Machine-learning estimates, not calculations

rhenium(0001) on top of rock salt-type sodium chloride (001) was studied in ML-r2SCAN+rVV10 (remark: this method failed a lab check: a work of adhesion's change between two substrates), where its interfacial cleavage energy equals 0.37 J/m^2.

Within ML-r2SCAN+rVV10, Ta₅N₆(0001) deposited on thulium(0001) is found to have a work of separation (WoS) of 3.27 J/m^2.

Within ML-r2SCAN+rVV10, indium monoselenide (0001) [P6₃/mmc] deposited on CaGeN₂(100) is found to have a work of separation (WoS) of 0.48 J/m^2.

Within ML-r2SCAN+rVV10, Zr₃O(0001) deposited on trimolybdenum silicide (110) is found to have a work of separation (WoS) of 4.41 J/m^2.

copper indium sulfide (110) deposited on bismuth ferrite (112̄0) was studied in ML-r2SCAN+rVV10, where its work of separation (WoS) equals 1.28 J/m^2.

Within ML-r2SCAN+rVV10, copper(110) deposited on silver selenate (011) (remark: this method failed a lab check: work of separation) is found to have a work of separation (WoS) of 1.55 J/m^2.

Within ML-r2SCAN+rVV10, hafnium ditelluride (0001) deposited on tantalum hemicarbide (0001) is found to have a work of separation (WoS) of 1.37 J/m^2.

Pm-3m ScAl3(110) on Fm-3m Al(110) was studied in ML-r2SCAN+rVV10, where its work of separation (WoS) equals 2.84 J/m^2.

Within ML-r2SCAN+rVV10, titanium disilicide (010) [Cmcm] deposited on yttrium orthoaluminate (001) (remark: this method failed a lab check: work of separation) is found to have a work of separation (WoS) of 1.72 J/m^2.

Within ML-r2SCAN+rVV10, MnIr(110) deposited on AlGaAs₂(100) [zincblende (110)] (remark: this method failed a lab check: work of separation) is found to have a work of separation (WoS) of 2.58 J/m^2.

cesium sulfide (100) deposited on GeAsSe(001) was studied in ML-r2SCAN+rVV10, where its work of separation (WoS) equals 0.31 J/m^2.

ZrMo₂(110) deposited on magnesium fluoride (100) was studied in ML-r2SCAN+rVV10 (remark: this method failed a lab check: work of separation), where its work of separation (WoS) equals 1.05 J/m^2.

Within ML-r2SCAN+rVV10, calcium(111) deposited on scandium trialuminide (110) is found to have a work of separation (WoS) of 1.63 J/m^2.

SrTl(110) deposited on ScAlN₂(010) [wurtzite (10-10)] was studied in ML-r2SCAN+rVV10 (remark: this method failed a lab check: work of separation), where its work of separation (WoS) equals 1.39 J/m^2.

cobalt disilicide (110) deposited on Nb₅Ge₃(110) was studied in ML-r2SCAN+rVV10, where its work of separation (WoS) equals 4.32 J/m^2.

palladium silicide (101̄0) deposited on Pt₂Ge(101̄1) was studied in ML-r2SCAN+rVV10, where its work of separation (WoS) equals 3.09 J/m^2.

P-6m2 TaN(10-11) on R-3m KLaO2(10-14) was studied in ML-r2SCAN+rVV10 (remark: this method failed a lab check: work of separation), where its work of separation (WoS) equals 1.88 J/m^2.

Within ML-r2SCAN+rVV10, NaTmS₂(101̄4) deposited on rubidium selenide (110) is found to have a work of separation (WoS) of 0.45 J/m^2.

P-6m2 WC(10-10) on P4132 Nb3Al2C(100) was studied in ML-r2SCAN+rVV10, where its work of separation (WoS) equals 3.98 J/m^2.

Within ML-r2SCAN+rVV10, zirconium dodecaboride (100) deposited on tantalum(100) is found to have a work of separation (WoS) of 5.49 J/m^2.

Within ML-r2SCAN+rVV10, zirconium monotelluride (101̄1) deposited on NaHoS₂(0001) (remark: this method failed a lab check: work of separation) is found to have a work of separation (WoS) of 1.03 J/m^2.

Within ML-r2SCAN+rVV10, P63/mmc LaSeF(10-12) on P63/m Si3N4(10-10) is found to have a work of separation (WoS) of 1.68 J/m^2.

Within ML-r2SCAN+rVV10, iron platinum (001) deposited on barium trisulfide (001) (remark: this method failed a lab check: work of separation) is found to have a work of separation (WoS) of 2.87 J/m^2.

Within ML-r2SCAN+rVV10, LaCuO₃(112̄0) deposited on dysprosium oxide (110) (remark: this method failed a lab check: work of separation) is found to have a work of separation (WoS) of 2.1 J/m^2.

Within ML-r2SCAN+rVV10, Imm2 Cu2SnTe3(101) on R-3 BiI3(0001) (remark: this method failed a lab check: work of separation) is found to have a work of separation (WoS) of 0.28 J/m^2.

Fm-3m K2Se(111) on R-3m RbLuSe2(10-14) was studied in ML-r2SCAN+rVV10, where its work of separation (WoS) equals 0.33 J/m^2.

Cmcm TiSi2(021) on C2/m Y2Si2O7(110) was studied in ML-r2SCAN+rVV10 (remark: this method failed a lab check: work of separation), where its work of separation (WoS) equals 0.88 J/m^2.

Within ML-r2SCAN+rVV10, Imm2 Cu2GeTe3(121) on Fm-3m Rb2S(111) (remark: this method failed a lab check: work of separation) is found to have a work of separation (WoS) of 0.5 J/m^2.

P6/mmm NbB2(10-11) on Pnma ScAlO3(001) was studied in ML-r2SCAN+rVV10 (remark: this method failed a lab check: work of separation), where its work of separation (WoS) equals 1.45 J/m^2.

Fm-3m ThN(100) on I4/mcm Ta2B(001) was studied in ML-r2SCAN+rVV10, where its work of separation (WoS) equals 2.77 J/m^2.

rhodium silicide (110) deposited on AlInAs₂(100) [zincblende (110)] was studied in ML-r2SCAN+rVV10 (remark: this method failed a lab check: work of separation), where its work of separation (WoS) equals 1.43 J/m^2.

Within ML-r2SCAN+rVV10, P-3m1 SiTe2(0001) on P63/mcm Zr5Si3(10-10) is found to have a work of separation (WoS) of 2.7 J/m^2.